Machine-learning estimates, not calculations

| crystal | space group | case | functional | result |
|---|---|---|---|---|
| monoclinic zirconia | - | Be–W complex (Beᵢ–W_Zr) | ML-HSE06 | binding energy (positive if they attract) (W_Zr(-1) + Be_i(-1) → W_Zr–Be_i(-2)) 0.82 eV |
| wurtzite GaN | P63mc | vacancy of Ga next to interstitial O | surrogate HSE06 | binding energy (positive if they attract) (between neutral defects) 2.42 eV |
| alpha-Al2O3 | R-3c | C on Al's site next to interstitial Cr | surrogate HSE06 | binding energy (positive if they attract) (C_Al(+1) + Cr_i(+2) → C_Al–Cr_i(+3)) 1 eV |
| HZO | Pc | vacancy–B complex (V_O–B_Hf), ordered alloy structure | ML-HSE06 | binding energy (positive if they attract) (B_Hf(-1) + v_O(0) → B_Hf–v_O(-1)) 0.67 eV |
| 2H-tungsten diselenide | - | K–Re complex (Kᵢ–Re_W) | ML-HSE06 | binding energy (positive if they attract) (Re_W(+1) + K_i(+1) → Re_W–K_i(+2)) -0.42 eV |
| 4H-SiC | P63mc | Ga on C's site next to Si on C's site | surrogate HSE06 | binding energy (positive if they attract) (Ga_C(+1) + Si_C(+1) → Ga_C–Si_C(+2)) 0.96 eV |
| low quartz (silica) | - | Se–Ge complex (Se_O–Ge_Si) | ML-HSE06 | binding energy (positive if they attract) (Ge_Si(-1) + Se_O(0) + e⁻ → Ge_Si–Se_O(-2)) 1.68 eV |
| bixbyite In2O3 | Ia-3 | C on O's site next to Nb on In's site | estimated HSE06 | binding energy (positive if they attract) (between neutral defects) 0.96 eV |
| zinc-blende GaAs | F-43m | Si on As's site next to W on Ga's site | ML-predicted HSE06 | binding energy (positive if they attract) (Si_As(-1) + W_Ga(+3) → Si_As–W_Ga(+2)) 1.17 eV |
| alpha-quartz GeO2 | P3121 | Se on O's site next to Zr on Ge's site | estimated HSE06 | binding energy (positive if they attract) (Se_O(0) + Zr_Ge(0) → Se_O–Zr_Ge(0)) -0.09 eV |
| monoclinic hafnium oxide | - | Ti–Ta complex (Ti_Hf–Ta_Hf) | estimated HSE06 | binding energy (positive if they attract) (Ta_Hf(+1) + Ti_Hf(-1) → Ta_Hf–Ti_Hf(0)) 0.34 eV |
| hexagonal La2O3 | P-3m1 | Sr on La's site next to interstitial vanadium (V, which isn't a vacancy) | ML-predicted HSE06 | binding energy (positive if they attract) (Sr_La(-1) + vanadium_i(+2) → Sr_La–vanadium_i(+1)) 0.55 eV |
| monoclinic IGZO | P2/m, no. 10 | defect pair of a K atom occupying a Zn lattice site and a Si atom occupying a Ga lattice site, an ordered alloy | ML-predicted HSE06 | binding energy (positive if they attract) (K_Zn(-1) + Si_Ga(+1) → K_Zn–Si_Ga(0)) 0.59 eV |
| c-silicon | - | Nb-vacancy complex (V_Si–Nb_Si) | ML-estimated HSE06 | binding energy (positive if they attract) (Nb_Si(+1) + v_Si(0) → Nb_Si–v_Si(+1)) 1.44 eV |
| beta-Ga2O3 | C2/m | interstitial Ga next to interstitial Ga | surrogate HSE06 | binding energy (positive if they attract) (Ga_i(+3) + Ga_i(+3) → Ga_i–Ga_i(+6)) -2.08 eV |
| wurtzite ZnO | P63mc | Se on O's site next to Sn on Zn's site | estimated HSE06 | binding energy (positive if they attract) (Se_O(0) + Sn_Zn(+1) + e⁻ → Se_O–Sn_Zn(0)) -0.01 eV |
| diamond (carbon) | - | Na–Cl complex (Naᵢ–Clᵢ) | estimated HSE06 | binding energy (positive if they attract) (Cl_i(+1) + Na_i(+1) → Cl_i–Na_i(+2)) -0.35 eV |
| anatase (titanium dioxide) | - | N–Ga complex (Nᵢ–Ga_Ti) | ML-estimated HSE06 | binding energy (positive if they attract) (Ga_Ti(-1) + N_i(0) → Ga_Ti–N_i(-1)) 0.21 eV |
| zinc-blende SiGe | - | Sb–S complex (Sb_Si–S_Si), ordered alloy structure | surrogate HSE06 | binding energy (positive if they attract) (between neutral defects) 0.31 eV |
| β-silicon nitride | P6₃/m | Lu–Al complex (Lu_Si–Al_Si) | ML-HSE06 | binding energy (positive if they attract) (between neutral defects) 0.51 eV |
| ceria (CeO₂) | Fm3̄m | Fe–Re complex (Feᵢ–Re_Ce) | ML-estimated HSE06 | binding energy (positive if they attract) (Fermi level at mid-gap) -0.1 eV |
| wurtzite aluminum nitride | P6₃mc | P–As complex (P_Al–As_N) | estimated HSE06 | binding energy (positive if they attract) (As_N(0) + P_Al(0) → As_N–P_Al(0)) 1.3 eV |
| sphalerite (zinc sulfide) | - | Fe–Te complex (Feᵢ–Te_S) | estimated HSE06 | binding energy (positive if they attract) (Te_S(0) + Fe_i(+2) → Te_S–Fe_i(+2)) 0.23 eV |